# Properties predicted by machine learning for known or invented materials

| crystal | space group | theory | ionization potential [eV] |
|---|---|---|---|
| BeMg2Se12Y6(1 0 0) surface | No. 2 | ML-r2SCAN meta-GGA | 5.71 |